Surrogate-model predictions

| Compound | Method | Remark | Work of separation [J/m²] |
|---|---|---|---|
| tetragonal Co₂B(101)/β-SiB₃(110) | ML-predicted r²SCAN+rVV10 | this method failed a lab check: work of separation | 3.57 |
| cubic ScB₁₂(100)/rhombohedral Bi(011̄2) | ML-predicted r²SCAN+rVV10 | - | 1.18 |
| face-centered cubic Au(111)/monoclinic CaGa₄O₇(201̄) | ML-predicted r²SCAN+rVV10 | this method failed a lab check: work of separation | 0.69 |
| Au(001) on Ta2Si(112) (CuAl2 structure) | ML-predicted r²SCAN+rVV10 | this method has passed no lab check, and failed one on pairs that react | 3.35 |
| cubic SrMg(110)/hexagonal Hf(101̄0) | ML-predicted r²SCAN+rVV10 | - | 1.88 |
| cubic PtSn₂(111)/L12 ScRh₃(110) | ML-predicted r²SCAN+rVV10 | - | 3.25 |
| hcp Er(0001)/orthorhombic perovskite BaTiO₃(100) | ML-predicted r²SCAN+rVV10 | this method failed a lab check: work of separation | 3.02 |
| Li(110) on ZnWO4(010) (wolframite structure) | ML-predicted r²SCAN+rVV10 | this method failed a lab check: a work of adhesion's change between two substrates | 1.81 |
| orthorhombic Nb₅B₆(010)/orthorhombic Ta₅B₆(111) | ML-predicted r²SCAN+rVV10 | - | 5.42 |
| orthorhombic WP₂(111)/cubic TiRu(111) | ML-predicted r²SCAN+rVV10 | - | 4.05 |
| cubic ZrB₁₂(111)/hexagonal Ti₂GaC(0001) | ML-predicted r²SCAN+rVV10 | - | 8.3 |
| P63/mmc Nb2GaC(0001) on Fd-3m YRh2(100) | ML-predicted r²SCAN+rVV10 | - | 4.34 |
| cubic AuZn(111)/tetragonal TeO₂(110) | ML-predicted r²SCAN+rVV10 | this method failed a lab check: work of separation | 0.98 |
| trigonal TiTe₂(0001)/hexagonal Co(0001) | ML-predicted r²SCAN+rVV10 | - | 1.24 |
| tetragonal TaMoN(001)/tetragonal PtS(001) | ML-predicted r²SCAN+rVV10 | this method failed a lab check: work of separation | 1.14 |
| NaCl-type PaN(100)/orthorhombic SrHfO₃(010) | ML-predicted r²SCAN+rVV10 | this method failed a lab check: work of separation | 1.89 |
| Sn(100)/α-cristobalite-structured SiO₂(001) stack | ML-predicted r²SCAN+rVV10 | this method failed a lab check: a work of adhesion's change between two substrates | 1.15 |
| cubic YZn(110)/B1 LiH(100) | ML-predicted r²SCAN+rVV10 | this method failed a lab check: work of separation | 0.7 |
| cubic CdS(100)/tetragonal AcOBr(001) | ML-predicted r²SCAN+rVV10 | - | 0.59 |
| Pmmn Cu3Sn(100) on R-3m KLaTe2(0001) | ML-predicted r²SCAN+rVV10 | this method failed a lab check: work of separation | 0.33 |
| Pb(001)/OsO₂(110) stack | ML-predicted r²SCAN+rVV10 | this method has passed no lab check, and failed one on pairs that react | 1.36 |
| orthorhombic InGaN₂(100) [wurtzite (11-20)]/cubic InP(110) | ML-predicted r²SCAN+rVV10 | - | 1.43 |
| Fm-3m Pd(110) on P21/m TaS3(10-2) | ML-predicted r²SCAN+rVV10 | - | 1.65 |
| Cmc21 BaZnF4(010) on Pbcn Rh2S3(001) | ML-predicted r²SCAN+rVV10 | - | 0.35 |